{"compound": "Mg2Ni4GaSi", "space_group": "P-3m1, No. 164", "method": "ML-r²SCAN", "interband ε2 (5 eV)": 7.4}
{"compound": "CaAg6Mg6", "space_group": "Immm, No. 71", "method": "ML-r²SCAN", "interband ε2 (5 eV)": 3.0}
{"compound": "SrPt3AuB", "space_group": "P6/mmm, No. 191", "method": "ML-r²SCAN", "interband ε2 (5 eV)": 5.4}
{"compound": "Sc4IrAl12", "space_group": "Im-3m, No. 229", "method": "ML-r²SCAN", "interband ε2 (5 eV)": 11}
{"compound": "CuAlBi", "space_group": "F-43m, No. 216", "method": "ML-r²SCAN", "interband ε2 (5 eV)": 6.6}
{"compound": "La3PdMg3Ge2", "space_group": "Cmmm, No. 65", "method": "ML-r²SCAN", "interband ε2 (5 eV)": 7.3}
{"compound": "TbMg15", "space_group": "F-43m, No. 216", "method": "ML-r²SCAN", "interband ε2 (5 eV)": 1.1}
{"compound": "CoNiAs4", "space_group": "P2/m, No. 10", "method": "ML-r²SCAN", "interband ε2 (5 eV)": 11}